Task: estimate the ML-r²SCAN result for Mo2Co2BeSn in Cmcm, No. 63.
Answer: Young modulus 243 GPa

Q: What does ML-r²SCAN + SOC give for Ta2O3(SeO3)2 in P-1, No. 2?
A: The r2SCAN+SOC band gap is 3.6 eV.

Task: estimate the ML-r²SCAN result for Sr2SmSbO6 in Fm-3m, No. 225.
Answer: energy difference between the first and second conduction bands 1.0 eV

Q: What does ML-r²SCAN and HSE06 give for Tm2Cu(SeO4)2(TeO3)2 in P-1, No. 2?
A: The frequency of the strongest IR mode is 815 1/cm.

Q: What does ML-r²SCAN+rVV10 give for CsHg3As3S2I in Imm2, No. 44?
A: The average phonon frequency is 125 1/cm.

Q: What does ML-r²SCAN give for ZnGa2SiN4 in I-42m (at 300 K)?
A: The median lifetime of heat-carrying phonons is 80 ps.

Task: estimate the ML-r²SCAN+U result for MgSbSi2O6 in Pbca, No. 61.
Answer: effective electron mass in the c direction 1.3 mₑ

Task: estimate the ML-r²SCAN result for Cs2Hf2TiPd5 in P4/mmm.
Answer: ε_2 at 2 eV excluding the intraband (Drude) term 11

Task: estimate the ML-r²SCAN+rVV10 result for Cr2Br5 in P21/m (at 300 K).
Answer: constant-volume volumetric heat capacity ρc_v 1.5 MJ/(m³ K)

Q: What does ML-r²SCAN+rVV10 give for AgSe3Br in R-3m?
A: The in-plane electron effective mass m*_ab is 0.5 mₑ.

Task: estimate the ML-r²SCAN result for CsOH in P21/c.
Answer: vibrational Helmholtz free energy at 200 K 94 meV atom⁻¹

Q: What does ML-r²SCAN shifted to the HSE06 gap give for BiMg2ScO6 in R3, No. 146?
A: The n at 589 nm is 2.1.

Q: What does ML-r²SCAN+U give for NiSi2O5 in Pbcn, No. 60?
A: The electron DOS effective mass is 16 mₑ.

Q: What does ML-r²SCAN give for Sr2Ca4Co6I3 in P-6m2, No. 187?
A: The energy of the lowest non-ferromagnetic order relative to the ferromagnetic state is -3 meV per magnetic atom.

Task: estimate the ML-r²SCAN+rVV10 result for δ-NbN(100) with a TiTc(100) overlayer.
Answer: ΔΦ (film relative to the substrate) 1.0 eV

Q: What does ML-r²SCAN0 give for K2H2P2O6·H2O in P21/c, No. 14?
A: The predicted E_g (direct) is 8.9 eV.